I41/amd Sn(110) on F-43m GaAs(111)A, fit 3; ML-r2SCAN+rVV10 (remark: this method failed a lab check); work of separation 1.1 J/m²
As$_{7}$PSn$_{8}$ (F$\bar{4}$3m, #216), vacancy-mediated tin self-diffusion, ion charge: 3, path: the easiest; ML-r2SCAN+rVV10 on a learned potential's paths; migration barrier 1.1 eV